Task: estimate the ML-HSE result for N on O's site in CaSiO3 [P-1] (remark: further charges may be stable).
Answer: (+/0) CTL above the VBM 1.3 eV

Task: estimate the ML-r²SCAN with HSE06 band edges result for C on As's site in MgAs4 [P41212] (in the growth that favours it most) (remark: further charges may be stable).
Answer: defect formation energy at mid-gap 2.7 eV

Q: What does ML-r²SCAN give for the (101) face of Hf4Cr4Si7 [I4/mmm, no. 139]?
A: The surface energy γ is 2.0 J m⁻².

Q: What does ML-r²SCAN+rVV10 give for P63/mmc Tl(10-10) on Ia-3 Sc2O3(110) (remark: this method failed a lab check)?
A: The work of separation per unit area is 0.6 J m⁻².

Task: estimate the ML-r²SCAN+U result for Cu2MnSnO4 [C2/m, no. 12].
Answer: shear modulus G 39 GPa

Task: estimate the ML-r²SCAN result for Ge2SiSb3 [C2/m, no. 12].
Answer: shear modulus G 16 GPa

Q: What does ML-r²SCAN+rVV10 give for amorphous Zr83Sr17 oxide (remark: a learned potential made the glass)?
A: The mass density (ρ) is 5.2 g/cm3.

Q: What does ML-r²SCAN give for Li6CaMnSeO4 [P21/c]?
A: The hole mass is 11 m0.

Q: What does ML-r²SCAN give for MgIn5Sn4 [P4/mmm, no. 123]?
A: The Drude plasma frequency is 8.4 eV.

Q: What does ML-r²SCAN with HSE06 band edges give for H in an interstitial position in Bi14Mo5O36 [C2, no. 5] (remark: further charges may be stable)?
A: The (0/-) CTL above the VBM is 3.2 eV.

Q: What does ML-r²SCAN+rVV10 with HSE06 band edges give for the SrO(100) (Fm-3m)/NaNO3(10-14) (R-3c) interface?
A: The VBO (SrO relative to NaNO3) is 3.0 eV.

Task: estimate the ML-r²SCAN result for Sc8NbSb7O32 [C2/m].
Answer: compression modulus 195 GPa

Task: estimate the ML model of a dielectric-dependent hybrid + spin-orbit coupling result for a KTaO3/AgNbO3 heterostructure (substrate: SrHfO3(001)) (remark: this method failed a lab check).
Answer: CBO (AgNbO3 relative to KTaO3) -0.6 eV

Task: estimate the ML-r²SCAN+U result for Ga6Ni2O7 [P21/c].
Answer: electron effective mass 0.6 m0

Q: What does ML-r²SCAN+rVV10 give for F-43m CdTe(110) on P6/mmm YCo5(10-10) (remark: this method failed a lab check)?
A: The work of separation per unit area is 1.9 J m⁻².

Task: estimate the ML-r²SCAN+rVV10 result for Bi12SiO20(110) (I23)/Ru5Si3(110) (Pbam) (remark: this method failed a lab check).
Answer: work of separation per unit area 1.9 J m⁻²